A fitted model's guesses for possibly hypothetical materials:

Task: estimate the ML-r2SCAN result for La2RhCo10 [Im-3].
Answer: square root of the mean-square Fermi velocity 2.34 ×10⁵ m/s

Task: estimate the ML-r2SCAN result for Y3ScSn2C [Immm].
Answer: square root of the mean-square Fermi velocity 3.74 ×10⁵ m/s

Task: estimate the ML-r2SCAN result for SrPt6GeAs3 [P-6m2].
Answer: square root of the mean-square Fermi velocity 3.90 ×10⁵ m/s

Q: What does ML-r2SCAN+U give for NaSn7O12 [Im-3]?
A: The square root of the mean-square Fermi velocity is 6.00 ×10⁵ m/s.

Q: What does ML-r2SCAN give for ZnGa5Pd2Ru2 [P-4m2]?
A: The square root of the mean-square Fermi velocity is 5.89 ×10⁵ m/s.

Q: What does ML-r2SCAN give for Ta4ZnPt [P4/mmm]?
A: The square root of the mean-square Fermi velocity is 4.78 ×10⁵ m/s.

Task: estimate the ML-r2SCAN+rVV10 result for La2AsS [Pmmn].
Answer: square root of the mean-square Fermi velocity 6.96 ×10⁵ m/s

Q: What does ML-r2SCAN give for Sc2Pd3Au4 [C2/m]?
A: The square root of the mean-square Fermi velocity is 4.97 ×10⁵ m/s.

Q: What does ML-r2SCAN give for BaAl2Si2 [P4/nmm]?
A: The square root of the mean-square Fermi velocity is 8.4 ×10⁵ m/s.

Task: estimate the ML-r2SCAN result for Pd3CuAs12 [P4/mmm].
Answer: square root of the mean-square Fermi velocity 5.86 ×10⁵ m/s

Q: What does ML-r2SCAN+rVV10 give for FeSc2TaS6 [P312]?
A: The square root of the mean-square Fermi velocity is 2.25 ×10⁵ m/s.

Task: estimate the ML-r2SCAN result for Zn3Ga3B [P63/m].
Answer: square root of the mean-square Fermi velocity 11.4 ×10⁵ m/s

Task: estimate the ML-r2SCAN result for MnCo4Y5 [P4/mmm].
Answer: square root of the mean-square Fermi velocity 3.73 ×10⁵ m/s

Q: What does ML-r2SCAN give for La6MgIn3Ir8 [Pm]?
A: The square root of the mean-square Fermi velocity is 3.19 ×10⁵ m/s.

Q: What does ML-r2SCAN give for Ti2Pd4Zn3 [Cmce]?
A: The square root of the mean-square Fermi velocity is 2.56 ×10⁵ m/s.

Q: What does ML-r2SCAN give for Ca3In4Si [I4/mcm]?
A: The square root of the mean-square Fermi velocity is 4.31 ×10⁵ m/s.